* Cu3Au(111) on LaAlO3(11−20) (rhombohedral perovskite structure): ML-r2SCAN+rVV10 (remark: this method failed a lab check) work of separation 1.04 J/m²
* amorphous Ta48La35Ti17 oxide: an ML model of a learned potential density 6.09 g/cm³
* Nb6C [P4/mmm]: ML-r2SCAN, quasi-harmonic to first order mean linear thermal expansion at 300 K by r2SCAN 5.8 10⁻⁶/K
* TiAg5Hg [P4/nmm]: ML-DFT (r2SCAN) bulk modulus 100 GPa
* ThGa2SbPd10Pt2 [P3m1]: ML-DFT (r2SCAN) resistivity at 300 K 29.1 μΩ cm
* Cd2HfO4 [C2/m]: ML-DFT (r2SCAN) static dielectric constant 17.8
* MgSe2O5 [Pbcn], aluminum substitutional on magnesium (Al_Mg): ML-r2SCAN with HSE06 band edges (remark: further charges may be stable) transition level above valence band (+1/0) 2.79 eV
* brookite-structured TiO2(110) with a Pt(111) overlayer: ML-r2SCAN+rVV10 (remark: this method failed a lab check) work of separation 0.87 J/m²
* C10H6N2O4 [C2/c]: ML-r2SCAN+rVV10 shear modulus 6.0 GPa
* GaAl3Te6 [Pm]: ML-DFT (r2SCAN) formation energy -0.50 eV per atom
* Pd21Ge8 [I41/a], (100) surface: ML-DFT (r2SCAN) surface energy 1.44 J/m²
* Ru2CrGe [P4/mmm]: ML-DFT (r2SCAN) shear modulus 129 GPa
* Li8Al2S7 [P-1]: ML-r2SCAN and r2SCAN+rVV10 static dielectric constant 9.0
* TaN(11-20) (P-6m2) deposited on cubic CdF2(111): ML-r2SCAN+rVV10 with HSE06 band edges (remark: this method failed a lab check) electron barrier 0.13 eV
* V2Ga2Fe3Ge [P4/mmm]: ML-DFT (r2SCAN) bulk modulus 136 GPa
* amorphous SiO2/HfO2 with an oxide layer of 75% Ho and 25% Zr: ML-DFT (r2SCAN) (remark: a learned potential made the glass; this method failed a lab check; the HfO2 is largely crystalline) threshold shift -0.278 V
* CaSc3Ir3Au9 [R-3m]: ML-DFT (r2SCAN) shear modulus 41.3 GPa
* La3Zn4Ni6F2 [P-1]: ML-DFT (r2SCAN) estimated band gap 0.00 eV
* Bi2CoO4 [Cmce]: ML-r2SCAN+U and HSE06 static dielectric constant 40.5
* YOF [P2_1/c]: ML-DFT (r2SCAN) static dielectric constant 10.4
* VSnSe3 [P2_1/m]: ML-r2SCAN+rVV10 (remark: without LO-TO splitting) highest zone-center phonon frequency 268 cm⁻¹
* ZnCr2S4 [Fd-3m], pair of Cr_Zn and Zn_Cr antisite defects, charge: 0: ML-DFT (r2SCAN) energy to exchange two nearby atoms 2.16 eV
* LiPuO2 [P2_1/c], diffusion of interstitial lithium, ion charge: 2, path: the easiest: ML-r2SCAN on a learned potential's paths migration barrier 0.40 eV
* CdBaTe2 [Cm], tellurium antisite on the barium site (Te_Ba): ML-r2SCAN+rVV10 with HSE06 band edges (remark: further charges may be stable) transition level above valence band (0/-1) 1.20 eV